compound	symmetry	method	hole mass [m0]
Co2O2(TeO3)	C2/c	ML-DFT (r2SCAN)	4